Estimates for ideal, clean interfaces

Fm-3m PtIn2(110) on Cmcm Hf3AlN(010) by ML-estimated r2SCAN+rVV10 -> work of separation 3.36 J/m²